Estimates, from a fitted model

The room-temperature ML-estimated workfunction in ZrSi2C is 4.94 electron-volts.